- cubic Au2MnZr [Fm-3m, no. 225]: ML-r2SCAN meta-GGA reflectance dip wavelength 486 nm